Estimated by a model fitted to DFT

When C on O's site next to Mo on Hf's site in monoclinic HfO2 (P21/c) is calculated with ML-estimated HSE06, the binding energy of the neutral pair is 3 eV.